Learned estimates of DFT results for real and hypothetical materials (not calculations).

ML-HSE06 + spin-orbit coupling gives Ga0.4375In0.5625As/Cd0.6875Hg0.3125Se grown on InP(001) (remark: this method failed a lab check) a conduction band offset of Hg0.3125Cd0.6875Se with respect to In0.5625Ga0.4375As of -0.31 eV.
ML-r2SCAN+rVV10 with HSE06 band edges gives N at the S position in monoclinic BiGeS4 [P2/c] (at the allowed chemical potentials that minimize its formation energy) (remark: further charges may be stable) a defect formation energy at mid-gap of 2.75 eV.
ML-DFT-r2SCAN predicts that cubic Au4GdSm3Na4 [Fm-3m] has an unscreened plasma frequency of 2.56 eV.
ML-DFT-r2SCAN predicts that monoclinic WTiMgO6 [P2_1] (remark: without LO-TO splitting) has a highest phonon wavenumber at q = 0 (without LO–TO splitting) of 896 cm-1.
ML-DFT-r2SCAN gives triclinic WBaON2 [P1] a static ε_r of 35.9.
ML-r2SCAN+rVV10 gives Ir(111) (Fm-3m)/Hf3Te2(001) (I4/mmm), coincidence cell 2 (remark: this method failed a lab check) a W_sep of 1.39 J m-2.
ML-DFT-r2SCAN predicts that the cubic PtBaSi (110) surface [P2_13] has a surface formation energy of 0.94 J m-2.
ML-DFT-r2SCAN gives monoclinic CaYCu3Si4Ir3 [Cm] an enthalpy of formation of -0.71 eV per atom.
ML-DFT-HSE06 predicts that the (130) surface of InTaO4 [Cmcm] (from the bulk band edges) has an ionization potential of 8.68 eV.
ML-DFT-r2SCAN predicts that Rh2Ge on β-Ga2O3(010) has a specific interface energy γ_i of 1.84 J m-2.
ML-DFT-r2SCAN predicts that monoclinic CrNa2O5 [C2/c] has a hole eff. mass of 14.2 m_e.
ML-r2SCAN+rVV10 with HSE06 band edges gives the PdBi2/1L-ZrS2 junction (remark: this method failed a lab check) an electron Schottky barrier of 0.28 eV.